Estimated by a model fitted to DFT

[estimated HSE] monoclinic hafnia [P21/c], Be_{Hf}–Ca_{Hf} pair: binding energy (positive if they attract) (Fermi level at the host's own trapped hole's level) = 1.4 eV
[ML-HSE] diamond (carbon), Sn_{C}–F_{i} pair: binding energy (positive if they attract) (between neutral defects) = 1.04 eV
[surrogate HSE] monoclinic ZrO2 [P21/c], Ni on Zr's site next to interstitial Be: binding energy (positive if they attract) (Ni_Zr(-2) + Be_i(+1) → Ni_Zr–Be_i(-1)) = 1.85 eV
[ML-estimated HSE] 4H-silicon carbide, Mo_{C}–Ru_{Si} pair: binding energy (positive if they attract) (Mo_C(+1) + Ru_Si(+1) → Mo_C–Ru_Si(+2)) = 1.19 eV
[ML-estimated HSE] alpha-quartz silicon dioxide [P3221], C_{Si}–Cd_{Si} pair: binding energy (positive if they attract) (C_Si(0) + Cd_Si(0) → C_Si–Cd_Si(0)) = 1.51 eV
[ML-predicted HSE] beta-Si3N4 [P63/m], Be on Si's site next to C on N's site: binding energy (positive if they attract) (Be_Si(-1) + C_N(0) → Be_Si–C_N(-1)) = 1.41 eV
[ML-HSE] 2H-MoS2 [P63/mmc], F on S's site next to Re on Mo's site: binding energy (positive if they attract) (F_S(0) + Re_Mo(0) → F_S–Re_Mo(0)) = 0.39 eV
[ML-predicted HSE] monoclinic IGZO (InGaZnO4) [P2/m], Cd_{Zn}–N_{O} pair, ordered alloy structure: binding energy (positive if they attract) (Cd_Zn(0) + N_O(-1) → Cd_Zn–N_O(-1)) = 0.02 eV
[ML-predicted HSE] diamond cubic silicon, Be at a substitutional site neighboring a vanadium interstitial: binding energy (positive if they attract) (Be_Si(-2) + vanadium_i(+2) + h⁺ → Be_Si–vanadium_i(+1)) = 2.18 eV
[ML-predicted HSE] tetragonal rutile stannic oxide, B_{Sn}–Va_{O} pair: binding energy (positive if they attract) (B_Sn(0) + v_O(+2) → B_Sn–v_O(+2)) = 1.6 eV
[surrogate HSE] bixbyite indium(III) oxide, Te_{O}–F_{i} pair: binding energy (positive if they attract) (between neutral defects) = 1 eV
[ML-HSE] 3C-gallium(III) phosphide, Ti_{Ga}–Ti_{Ga} pair: binding energy (positive if they attract) (between neutral defects) = 0.23 eV
[ML-HSE] θ-Al2O3 [C2/m], Br on O's site next to interstitial Li: binding energy (positive if they attract) (between neutral defects) = 1.93 eV
[estimated HSE] α-gallium(III) nitride, Be_{Ga}–H_{i} pair: binding energy (positive if they attract) (Fermi level at the conduction band's bottom) = 0.91 eV
[ML-estimated HSE] cubic calcium fluoride (CaF2) [Fm-3m], Lu_{Ca}–Va_{F} pair: binding energy (positive if they attract) (Lu_Ca(+1) + v_F(-1) → Lu_Ca–v_F(0)) = 1.36 eV
[surrogate HSE] wurtzite zinc(II) oxide [P63mc], Zn_{O}–H_{i} pair: binding energy (positive if they attract) (Zn_O(+2) + H_i(+1) → Zn_O–H_i(+3)) = -0.68 eV
[estimated HSE] cubic indium(III) phosphide [F-43m], Ga_{P}–Ge_{In} pair: binding energy (positive if they attract) (Fermi level at the valence band's top) = 0.01 eV
[ML-estimated HSE] hexagonal lanthana, F_{O}–P_{O} pair: binding energy (positive if they attract) (F_O(+1) + P_O(+7) → F_O–P_O(+8)) = -0.81 eV
[ML-HSE] B3 aluminum arsenide, F_{As}–Lu_{Al} pair: binding energy (positive if they attract) (Fermi level at the valence band's top) = 0.86 eV
[ML-HSE] sinoite (disilicon dinitride oxide), Cl_{N}–Re_{Si} pair: binding energy (positive if they attract) (Fermi level at mid-gap) = 1.58 eV
[ML-estimated HSE] rutile germania, Nb_{Ge}–Cl_{i} pair: binding energy (positive if they attract) (between neutral defects) = 2.41 eV